These calculated values have been blurred a little, so none is exact

Crystal	Space group	System	Method	Remark	Ε(0/-3) − E_V [eV]
α-Al2O3	R-3c	first-neighbour pair formed by the F-on-O substitution and the Ge_Al substitutional defect	approximate HSE06	some electrons of F_O–Ge_Al(-3) may be the host's own	7.73